Properties predicted by machine learning for known or invented materials.

Mg2Sc2O5 in Pbam | ML-r²SCAN shifted to the HSE06 gap | refractive index at 589 nm (along c): 1.9
NaPtF5 in C2 | ML-r²SCAN shifted to the HSE06 gap | refractive index at 589 nm (along c): 1.7
Ni3ClF5 in Cmmm | ML-r²SCAN+U shifted to the HSE06 gap | refractive index at 589 nm (along c): 1.7
Cs3HgCa2F9 in P-3m1 | ML-r²SCAN shifted to the HSE06 gap | refractive index at 589 nm (along c): 1.5
LuMnAsO in Pmc21 | ML-r²SCAN shifted to the HSE06 gap | refractive index at 589 nm (along c): 3.4
MnTi2(AsO4)2 in C2/c | ML-r²SCAN+U shifted to the HSE06 gap | refractive index at 589 nm (along c): 2.2
AcGaO3 in Pnma | ML-r²SCAN shifted to the HSE06 gap | refractive index at 589 nm (along c): 2.1
Cs9Rb3AsP3 in P-1 | ML-r²SCAN shifted to the HSE06 gap | refractive index at 589 nm (along c): 2.7
LaMn3Sb3 in R-3 | ML-r²SCAN+rVV10 shifted to the HSE06 gap | refractive index at 589 nm (along c): 4.0
Ba2CeTiO6 in Pba2 | ML-r²SCAN shifted to the HSE06 gap | refractive index at 589 nm (along c): 2.2
Tl2PuH2F4 in Pmm2 | ML-r²SCAN+rVV10 shifted to the HSE06 gap | refractive index at 589 nm (along c): 1.9
PbTc2O8 in P31m | ML-r²SCAN shifted to the HSE06 gap | refractive index at 589 nm (along c): 2.2
Mn2NiOsO6 in P21/c | ML-r²SCAN+U shifted to the HSE06 gap | refractive index at 589 nm (along c): 3.1
zirconium tungstate (ZrW2O8) in Pmn21 | ML-r²SCAN shifted to the HSE06 gap | refractive index at 589 nm (along c): 1.9
SrCd2O3 in P-3m1 | ML-r²SCAN shifted to the HSE06 gap | refractive index at 589 nm (along c): 2.2
NiCeN2 in P63/mmc | ML-r²SCAN shifted to the HSE06 gap | refractive index at 589 nm (along c): 4.5